Estimates, from a fitted model

# ML-estimated band gap E_g [eV]; ML-estimated compression modulus [GPa]; ML-estimated atomic volume Ω [Å³]; ML-estimated enthalpy of formation [eV/atom]
BaIn2Se2S2: 2.8 32 29.1 -1.25
Ca0.08Eu0.92Cu2GeSe4: 1.8 50 23.3 -0.84
RbMg4As3: 1.5 32 25.8 -0.78
RbZrAgSe3: 1.2 34 26.6 -1.22
MoS1.72Se0.28 (space group P63/mmc): 1.8 55 18.06 -0.97
Li2HfSO6: 6.1 90 10.88 -2.58
CdAg2SnSe4: 1.1 45 27.4 -0.38
Sr2AlSbSe5 (space group Cmc21): 2.0 42 27.2 -1.38
Hf0.4Zr0.6Mo2O8: 3.3 64 16.31 -2.46
NaAg5O3: 1.6 65 16.08 -0.44
Ca3In2As0.12P3.88: 1.5 55 23.9 -0.96
Cs2Na0.05Ag0.95InI6: 1.6 16 42.1 -1.06
Li1.95CoAg0.05GeS4: 2.2 48 19.81 -0.92
ScAgSe2 (space group R-3m): 1.3 63 21.9 -1.24
BaZn8N6: 1.5 130 12.66 -0.24
Nd1.5Sm0.5Hf2O7: 5.0 170 13.71 -3.83
Tb3Si2Te8I (space group C2/c): 1.0 33 31.5 -0.97
Ca5AlNi4N7: 0.9 100 14.11 -0.81
TiSbN3: 1.7 90 12.51 -0.43
Si7P4: 1.2 59 19.13 -0.20
Na2Yb6CdSe11: 1.7 52 25.5 -1.73
Zr2NO10: 3.9 42 15.04 -1.69
K2Al3AgSe6 (space group C2/c): 2.7 25 27.3 -1.16
CuIn0.98Ge0.02S2: 1.5 68 21.1 -0.61
GaAs0.21N0.79: 1.9 150 13.38 -0.52
Cd0.98Mg0.02Se: 1.8 52 28.0 -0.74
Tl0.04Cs0.96IO3: 4.0 22 20.3 -1.06
Nb2Cs3CuSe12: 1.3 18 31.1 -0.83
SrYb2CoO5: 2.9 130 12.65 -3.01
AgBa2InTe4: 1.3 32 34.2 -1.16
BaZnGeS4: 3.6 36 25.3 -1.28
RbTaN2: 2.6 68 19.46 -1.01